PuO2 (Pnma, orthorhombic) was studied in ML-HSE06, where its estimated band gap equals 2.34 eV.
Within ML-HSE06, FeGa(InO3)2 (R-3) is found to have an estimated band gap of 3.53 eV.
Within ML-HSE06, MgMnSn2F8 (P-1, triclinic) is found to have an estimated band gap of 4.37 eV.
Within ML-HSE06, BaAg2GeS4 (I-42m, tetragonal) is found to have an estimated band gap of 1.58 eV.
Within ML-HSE06, Bi(NO3)(SeO3) (C2/c, monoclinic) is found to have an estimated band gap of 4.45 eV.
Ra3SrSi2O8 (P2_1, monoclinic) was studied in ML-HSE06, where its estimated band gap equals 5.78 eV.
Within ML-HSE06, KRb2TaS4 (I-42m, tetragonal) is found to have an estimated band gap of 3.58 eV.
Rb2TlBSb2 (Ibam, orthorhombic) was studied in ML-HSE06, where its estimated band gap equals 0.64 eV.
Within ML-HSE06, GdMgRuSi6 (P2/m, monoclinic) is found to have an estimated band gap of 0.00 eV.
Ru2Pt2Ge6Te3 (P-6m2) was studied in ML-HSE06, where its estimated band gap equals 0.00 eV.
NaPuO2(CO3) (P6_3/mmc, hexagonal) was studied in ML-GW (G0W0 from r2SCAN), where its estimated band gap equals 4.57 eV.
Within ML-HSE06, Cs2MgHfS4 (Fddd, orthorhombic) is found to have an estimated band gap of 4.12 eV.
Within ML-HSE06, Rb6SnBaSb6Te14 (R3, rhombohedral) is found to have an estimated band gap of 1.38 eV.
Ga6Ge5 (R-3c, rhombohedral) was studied in ML-HSE06, where its estimated band gap equals 0.67 eV.
C15H12ClMg2As3O3 (P-1) was studied in ML-HSE06, where its estimated band gap equals 3.94 eV.
Zr2GeO6 (P42/nmc) was studied in ML-HSE06, where its estimated band gap equals 5.54 eV.
Within ML-HSE06, Cs3FrGe4P4 (P6_3mc, hexagonal) is found to have an estimated band gap of 1.58 eV.
K5InAg2Se2Cl18 (C2/c, monoclinic) was studied in ML-HSE06, where its estimated band gap equals 2.31 eV.
Within ML-HSE06, Ca14ZnBaO16 (P4/mmm, tetragonal) is found to have an estimated band gap of 4.57 eV.
Within ML-HSEsol, Mg4Zn12Te15Se (R3m, rhombohedral) is found to have an estimated band gap of 2.26 eV.
Within ML-HSE06, Sr2RhY3Si4 (P-4m2, tetragonal) is found to have an estimated band gap of 0.00 eV.
Within ML-G0W0 with spin-orbit coupling, BaGeCO (R3m, rhombohedral) is found to have an estimated band gap of 2.00 eV.
Ni7MnO16 (P-3m1) was studied in ML-HSE06, where its estimated band gap equals 2.40 eV.
Within ML-HSE06, In2HfO5 (P2_1/c, monoclinic) is found to have an estimated band gap of 3.45 eV.